Rough figures, taken from calculations and perturbed at random

formula; case; functional; remark; binding energy of the complex formed via Ti_Hf(0) + v_Hf(-1) → Ti_Hf–v_Hf(-1) [eV]
baddeleyite-type HfO2; Ti on Hf's site next to a vacancy of Hf; approximate HSE06; "the host may rearrange around Ti_Hf–v_Hf(-1); Ti_Hf–v_Hf can rearrange into a lower defect; the host may rearrange around v_Hf(-1)"; 0.31